Approximate values from a learned model for real and hypothetical materials:

Calculations on Na2Si3O7(010) (space group C2/c) with ML-r2SCAN+U yield a surface energy per unit area of 1.1 J/m^2. With ML-r²SCAN, we obtain for the (10-14) surface of MnFe4Ga (space group P3m1) a surface energy per unit area of 2.1 J/m^2. Calculations on Mg15V2O18(101) (space group C2) with ML-r2SCAN+U yield a surface energy per unit area of 1.2 J/m^2. With ML-r²SCAN, we obtain for BiBO3(10-11) (space group R3m) a surface energy per unit area of 0.6 J/m^2.